{"formula": "La3Pt3Sb4", "sg": "I-43d", "case": "Sb vacancy, in the growth that favours it most", "xc": "ML-r²SCAN with HSE06 band edges", "remark": "further charges may be stable", "defect formation energy E^f for a mid-gap Fermi level [eV]": 1.79}
{"formula": "TiHf3O8", "sg": "No. 2", "case": "vanadium replacing Hf", "xc": "an ML model of the study of a defect (r²SCAN, against HSE06's band edges)", "remark": "further charges may be stable", "E_f(defect) at EF = (EV + EC)/2 for the most favorable chemical potentials [eV]": 0.84}
{"formula": "PmAsO4", "sg": "No. 141", "case": "interstitial Pm, in the growth that favours it most", "xc": "ML-r²SCAN with HSE06 band edges", "remark": "further charges may be stable", "defect formation energy E^f for a mid-gap Fermi level [eV]": 4.38}
{"formula": "CuBSe2", "sg": "Pna21", "case": "Be on B's site, in the growth that favours it most", "xc": "ML-r²SCAN with HSE06 band edges", "remark": "further charges may be stable", "defect formation energy E^f for a mid-gap Fermi level [eV]": -0.90}
{"formula": "PbTiO4", "sg": "No. 160", "case": "interstitial Pb, in the growth that favours it most", "xc": "ML-r²SCAN with HSE06 band edges", "remark": "further charges may be stable", "defect formation energy E^f for a mid-gap Fermi level [eV]": 1.02}
{"formula": "NaTlTe", "sg": "No. 129", "case": "Tm replacing Na, in the growth that favours it most", "xc": "ML-r²SCAN+rVV10 with HSE06 band edges", "remark": "further charges may be stable", "defect formation energy E^f for a mid-gap Fermi level [eV]": 0.70}
{"formula": "CdNa2SiTe3S", "sg": "No. 8", "case": "Ga replacing Si", "xc": "an ML model of the study of a defect (r²SCAN+rVV10, against HSE06's band edges)", "remark": "further charges may be stable", "E_f(defect) at EF = (EV + EC)/2 for the most favorable chemical potentials [eV]": 0.12}
{"formula": "TaInSr2O6", "sg": "No. 225", "case": "N replacing O, in the growth that favours it most", "xc": "ML-r²SCAN with HSE06 band edges", "remark": "further charges may be stable", "defect formation energy E^f for a mid-gap Fermi level [eV]": 1.83}
{"formula": "CdMgSe2", "sg": "No. 31", "case": "Cd-site vacancy, in the growth that favours it most", "xc": "ML-r²SCAN+rVV10 with HSE06 band edges", "remark": "further charges may be stable", "defect formation energy E^f for a mid-gap Fermi level [eV]": 1.82}
{"formula": "AgRa2IO6", "sg": "No. 14", "case": "interstitial O, in the growth that favours it most", "xc": "ML-r²SCAN with HSE06 band edges", "remark": "further charges may be stable", "defect formation energy E^f for a mid-gap Fermi level [eV]": 2.24}
{"formula": "MgGa2SiN4", "sg": "I-42m", "case": "V on Ga's site, in the growth that favours it most", "xc": "ML-r²SCAN with HSE06 band edges", "remark": "further charges may be stable", "defect formation energy E^f for a mid-gap Fermi level [eV]": 1.17}
{"formula": "Ca6Sn2O", "sg": "Fm-3m", "case": "interstitial Ba", "xc": "an ML model of the study of a defect (r²SCAN, against HSE06's band edges)", "remark": "further charges may be stable", "E_f(defect) at EF = (EV + EC)/2 for the most favorable chemical potentials [eV]": 5.00}